Estimated by a model fitted to DFT

{"compound": "TiAl(101) on O-ended PdCoO2(0001)", "method": "ML-estimated r²SCAN+rVV10", "remark": "this method has passed no lab check, and failed one on pairs that react", "separation work [J/m^2]": 4.96}
{"compound": "RuAl(110) on Li2O(111)", "method": "ML-estimated r²SCAN+rVV10", "remark": "this method failed a lab check: a work of adhesion's change between two substrates", "separation work [J/m^2]": 0.72}
{"compound": "Pm-3n V3Ge(100) on P-3m1 Nd2O2S(0001)", "method": "ML-estimated r²SCAN+rVV10", "remark": "this method failed a lab check: work of separation", "ideal work of separation (W_sep) [J/m^2]": 1.71}
{"compound": "CuAl2(110) covered by ZrAl3(001)", "method": "ML-estimated r²SCAN+rVV10", "ideal work of separation (W_sep) [J/m^2]": 2.47}
{"compound": "CsCuO(100) covered by Ba2ZnBi2(010)", "method": "ML-estimated r²SCAN+rVV10", "ideal work of separation (W_sep) [J/m^2]": 0.53}
{"compound": "CuAu(101) on O-ended PtCoO2(01−11)", "method": "ML-estimated r²SCAN+rVV10", "remark": "this method has passed no lab check, and failed one on pairs that react", "separation work [J/m^2]": 1.8}
{"compound": "InN(10-10) covered by Fe3Al2Si4(021)", "method": "ML-estimated r²SCAN+rVV10", "remark": "this method failed a lab check: work of separation", "ideal work of separation (W_sep) [J/m^2]": 2.45}
{"compound": "Ba3P4(110) covered by Ti8C5(01-12)", "method": "ML-estimated r²SCAN+rVV10", "remark": "this method failed a lab check: work of separation", "ideal work of separation (W_sep) [J/m^2]": 1.81}
{"compound": "PtSn(10-11) covered by AuSn4(010)", "method": "ML-estimated r²SCAN+rVV10", "ideal work of separation (W_sep) [J/m^2]": 2.05}
{"compound": "LiI(111) covered by Cs2PbCl6(111)", "method": "ML-estimated r²SCAN+rVV10", "ideal work of separation (W_sep) [J/m^2]": 0.36}
{"compound": "LiPd(10-10) covered by NiSi(111)", "method": "ML-estimated r²SCAN+rVV10", "ideal work of separation (W_sep) [J/m^2]": 3.33}
{"compound": "Pm-3m LuPd(100) on Pca21 ZrO2(100)", "method": "ML-estimated r²SCAN+rVV10", "remark": "this method failed a lab check: work of separation", "ideal work of separation (W_sep) [J/m^2]": 2.23}
{"compound": "P63/mcm Hf5Al3N(10-10) on I-42d MgGeAs2(110)", "method": "ML-estimated r²SCAN+rVV10", "remark": "this method failed a lab check: work of separation", "ideal work of separation (W_sep) [J/m^2]": 2.17}
{"compound": "Mo3Si(100) covered by Ni(111)", "method": "ML-estimated r²SCAN+rVV10", "ideal work of separation (W_sep) [J/m^2]": 4.5}
{"compound": "B13C2(0001) covered by LaB6(111)", "method": "ML-estimated r²SCAN+rVV10", "ideal work of separation (W_sep) [J/m^2]": 3.58}
{"compound": "rhombohedral MoS2(0001) covered by Ti2InN(0001)", "method": "ML-estimated r²SCAN+rVV10", "remark": "this method failed a lab check: work of separation", "ideal work of separation (W_sep) [J/m^2]": 2.94}
{"compound": "Ir(001) on Ti-ended CaTiO3(010)", "method": "ML-estimated r²SCAN+rVV10", "remark": "this method failed a lab check: a work of adhesion's change between two substrates", "separation work [J/m^2]": 2.13}
{"compound": "RuAl(110) on WSi2(101)", "method": "ML-estimated r²SCAN+rVV10", "remark": "this method has passed no lab check, and failed one on pairs that react", "separation work [J/m^2]": 4.03}
{"compound": "Mg(0001) on CeO2(110)", "method": "ML-estimated r²SCAN+rVV10", "remark": "this method failed a lab check: a work of adhesion's change between two substrates", "separation work [J/m^2]": 1.85}
{"compound": "Ca3V2O8(201) covered by ZnSe(110)", "method": "ML-estimated r²SCAN+rVV10", "ideal work of separation (W_sep) [J/m^2]": 0.55}
{"compound": "HfRu(100) covered by Mo5Si3(110)", "method": "ML-estimated r²SCAN+rVV10", "ideal work of separation (W_sep) [J/m^2]": 4.6}
{"compound": "TiGa3(112) covered by Nb3Pt(100)", "method": "ML-estimated r²SCAN+rVV10", "ideal work of separation (W_sep) [J/m^2]": 4.14}
{"compound": "tetragonal ZrO2(100) covered by CsS(101)", "method": "ML-estimated r²SCAN+rVV10", "ideal work of separation (W_sep) [J/m^2]": 0.89}
{"compound": "HoTe(100) covered by Ti(0001)", "method": "ML-estimated r²SCAN+rVV10", "ideal work of separation (W_sep) [J/m^2]": 2.14}
{"compound": "Na2O(110) covered by Nb2B3(010)", "method": "ML-estimated r²SCAN+rVV10", "remark": "this method failed a lab check: work of separation", "ideal work of separation (W_sep) [J/m^2]": 1.94}
{"compound": "Au(001) on Al2SiO5(101) (andalusite structure)", "method": "ML-estimated r²SCAN+rVV10", "remark": "this method failed a lab check: a work of adhesion's change between two substrates", "separation work [J/m^2]": 0.64}
{"compound": "SnO2(100) covered by NiSb(10-10)", "method": "ML-estimated r²SCAN+rVV10", "remark": "this method failed a lab check: work of separation", "ideal work of separation (W_sep) [J/m^2]": 0.63}
{"compound": "ZrB2(10-11) covered by YRh2(110)", "method": "ML-estimated r²SCAN+rVV10", "ideal work of separation (W_sep) [J/m^2]": 3.99}
{"compound": "Pm-3m LaPd3(110) on Pa-3 PtAs2(100)", "method": "ML-estimated r²SCAN+rVV10", "remark": "this method failed a lab check: work of separation", "ideal work of separation (W_sep) [J/m^2]": 2.46}
{"compound": "NdHg(110) covered by Fe(100)", "method": "ML-estimated r²SCAN+rVV10", "ideal work of separation (W_sep) [J/m^2]": 2.71}
{"compound": "tetragonal ZrO2(100) covered by Bi2MgO6(101)", "method": "ML-estimated r²SCAN+rVV10", "ideal work of separation (W_sep) [J/m^2]": 2}
{"compound": "C2/c Cu6Sn5(100) on Fm-3m Al(111)", "method": "ML-estimated r²SCAN+rVV10", "ideal work of separation (W_sep) [J/m^2]": 1.63}